Learned estimates of DFT results for possibly hypothetical materials (not calculations)

[ML-r2SCAN, quasi-harmonic to first order] SrCr2O4 in R32: direction-averaged linear expansion coefficient αL(300 K) computed with the r2SCAN functional = 6.9 ×10⁻⁶ K⁻¹
[ML-r2SCAN+rVV10, quasi-harmonic to first order] Ta4Sb7Se17 in I213: direction-averaged linear expansion coefficient αL(300 K) computed with the r2SCAN functional = 13.4 ×10⁻⁶ K⁻¹